Machine-learning estimates, not calculations

Crystal & Space group & Case & Method & Result \\
\hline
monoclinic ZrO2 & - & Hf_Zr-Cl_i pair & estimated HSE06 & binding energy (positive if they attract) (Hf_Zr(0) + Cl_i(+2) → Hf_Zr–Cl_i(+2)) 0.05 eV \\
bixbyite Sc2O3 & - & Cu_i-H_i complex & ML-predicted HSE06 & binding energy (positive if they attract) (between neutral defects) 3.73 eV \\
C & Fd-3m & Sc on C's site next to interstitial Li & estimated HSE06 & binding energy, neutral complex from neutral partners 5.6 eV \\
bixbyite Y2O3 & - & Fe_Y-Cl_i pair & ML-HSE06 & equilibrium binding energy at mid-gap 0.78 eV \\